formula	symmetry	case	functional	remark	result
monoclinic Ni3Sn4(100) on a tetragonal NaMgAs(001) substrate	-	-	ML-r2SCAN+rVV10 with HSE06 band edges	this method failed a lab check	hole barrier 1.2 eV
CdH16N6NiO2Os10	C2/c, no. 15	-	ML-r2SCAN+rVV10 shifted to the HSE06 gap	-	onset of direct absorption at 1 per μm 1.5 eV
tetragonal Ti5Se4(100) on a cubic NaCl(100) substrate	-	-	ML-r2SCAN+rVV10 with HSE06 band edges	this method failed a lab check	hole barrier 4.7 eV
K3NbO4	I-43m, no. 217	-	ML-DFT (r2SCAN)	-	largest harvesting figure 0.5 GPa
Al6Bi2InTe3	C2/m, no. 12	-	ML-r2SCAN+rVV10	-	universal anisotropy index 1.7
CeF7Fr3	Cm, no. 8	-	ML-r2SCAN shifted to the HSE06 gap	-	onset of direct absorption at 1 per μm 5.1 eV
MnO9P3Rb	Pnma, no. 62	-	ML-r2SCAN+U	-	predicted band gap with spin-orbit coupling 4.4 eV
C15 HfMo2(100) on an α-Pt2Si(101) substrate	-	-	ML-r2SCAN+rVV10	-	contact potential -1.3 eV
AcCr2K5Se12UY2	C2/m, no. 12	at 300 K	ML-r2SCAN+rVV10	-	four phonon percent of heat carrying phonons scattering 8
Ca2Ge3Zn	P6/mmm, no. 191	-	ML-DFT (r2SCAN)	-	states at Fermi level 0.29 per eV per atom
AgBC4N4 (silver tetracyanoborate)	P-43m, no. 215	-	ML-r2SCAN shifted to the HSE06 gap	-	onset of direct absorption at 1 per μm 6.4 eV
Al3SSi2Th2Zr	P4/nmm, no. 129	-	ML-DFT (r2SCAN)	-	states at Fermi level 0.42 per eV per atom
Ga11La7Mg6Sc12	P4mm, no. 99	-	ML-DFT (r2SCAN)	-	resistivity times mean free path 54 ×10⁻¹⁶ Ω m²
AlLi4O8Rh3	P2_13, no. 198	-	ML-DFT (r2SCAN)	-	largest harvesting figure 0.6 GPa
C28H14Cl2N4S12	Pmmn, no. 59	-	ML-r2SCAN+rVV10	-	cohesive energy with spin-orbit coupling 5.0 eV/atom
GaS9SbY4	R32, no. 155	-	ML-r2SCAN+rVV10 shifted to the HSE06 gap	-	predicted onset above band gap 0.15 eV
CsGd3Li2O9Y2	Pmc2_1, no. 26	at 300 K	ML-DFT (r2SCAN)	-	lattice thermal conductivity (c) 1.8 W/(m K)
CaZn2Sb2	P-3m1	-	ML-r2SCAN and PBEsol+U	-	total infrared intensity 1491 km/mol
AlNaS2	R-3m, no. 166	-	ML-DFT (r2SCAN)	-	elastic constant (C44) 33 GPa
Mn2O45Ta6Ti13	P-1, no. 2	-	ML-DFT (r2SCAN)	-	strongest infrared line's intensity 9431 km/mol
S4Sc2TiZr	P2/m, no. 10	-	ML-DFT (r2SCAN)	-	states at Fermi level 0.54 per eV per atom
Gd4Zr2Te5S5	Pnma	-	ML-DFT (r2SCAN)	-	mean sound speed 2.6 km/s
PtVW2	I4/mmm, no. 139	-	ML-DFT (r2SCAN)	-	wavelength (dip in reflectance) 463 nm
K2RbTaTe4	I-42m, no. 121	-	ML-r2SCAN+rVV10	-	distance to the next valence band 0.03 eV
P4/nmm TaMoN(001) on P42/mnm SnO2(101)	-	-	ML-r2SCAN+rVV10 with HSE06 band edges	this method failed a lab check	hole barrier 3.1 eV
MnV2	I4/mmm, no. 139	-	ML-DFT (r2SCAN)	-	transverse sound speed 3.7 km/s
Nd2Pd12P7	P41	-	ML-DFT (r2SCAN)	-	elastic constant (C33) 218 GPa
Ga3Mn4Rh	P4mm, no. 99	-	ML-DFT (r2SCAN)	-	cohesive energy 3.6 eV/atom
double perovskite AlCa2NbO6	-	at 300 K	ML-DFT (r2SCAN)	-	median free path (heat carriers) 31 nm
AuNiS4	P2/m, no. 10	-	ML-DFT (r2SCAN)	-	cohesive energy 3.5 eV/atom
Sr2Mg3Si	R-3m	-	ML-DFT (r2SCAN)	-	interband ε2 (3 eV) 8
SrZn2S3	Cc	at 300 K	ML-r2SCAN+rVV10	-	four phonon percent of heat carrying phonons scattering 13